Estimated by a model fitted to DFT

With ML-estimated r2SCAN+rVV10, we obtain for cubic V3Sb (110)/hexagonal Ru (0001) a work of separation of 5.54 J/m². Calculations on hexagonal Nb2AlC (0001)/hexagonal Tm (10-11) with ML-estimated r2SCAN+rVV10 yield a work of separation of 3.45 J/m². With ML-estimated r2SCAN+rVV10, we obtain for monoclinic Pt5Se4 (001)/tetragonal Ti5Si4 (101) a work of separation of 2.55 J/m². With ML-estimated r2SCAN+rVV10, we obtain for CoAl(110) on VSi-ended V3Si(001) (A15 structure) (remark: this method has passed no lab check, and failed one on pairs that react) a work of separation of 4.36 J/m². With ML-estimated r2SCAN+rVV10, we obtain for cubic Nb3Pt (110)/hcp Tl (0001) a work of separation of 2.23 J/m². Calculations on antifluorite Rh2P (111)/orthorhombic Nb2B3 (010) with ML-estimated r2SCAN+rVV10 yield a work of separation of 3.96 J/m². With ML-estimated r2SCAN+rVV10, we obtain for tetragonal K2MgH4 (001)/cubic RuS2 (100) a work of separation of 0.51 J/m². Calculations on hexagonal C (0001)/hexagonal NbSe2 (0001) with ML-estimated r2SCAN+rVV10 yield a work of separation of 0.33 J/m². With ML-estimated r2SCAN+rVV10, we obtain for tetragonal VNi3 (112)/hexagonal Co (0001) a work of separation of 5.29 J/m². With ML-estimated r2SCAN+rVV10, we obtain for antiperovskite Ti3AlN (110)/hexagonal Mn5Ge3 (10-10) a work of separation of 3.76 J/m². Calculations on B27-TiB (101)/emplectite BiCuS2 (001) with ML-estimated r2SCAN+rVV10 (remark: this method failed a lab check: work of separation) yield a work of separation of 3.42 J/m². Calculations on cubic TbHg (111)/orthorhombic MgB4 (001) with ML-estimated r2SCAN+rVV10 (remark: this method failed a lab check: work of separation) yield a work of separation of 2.61 J/m². With ML-estimated r2SCAN+rVV10, we obtain for a Ti (0001)/LaGaO3 (100) stack (remark: this method failed a lab check: a work of adhesion's change between two substrates) a work of separation of 3.72 J/m². With ML-estimated r2SCAN+rVV10, we obtain for hexagonal PtSb (10-10)/orthorhombic YSi (111) a work of separation of 1.71 J/m². With ML-estimated r2SCAN+rVV10, we obtain for Ia-3 La2O3(110) on Cmc21 BaMgF4(010) a work of separation of 1.24 J/m². Calculations on hexagonal BN (0001)/orthorhombic In4Te3 (010) with ML-estimated r2SCAN+rVV10 yield a work of separation of 0.19 J/m².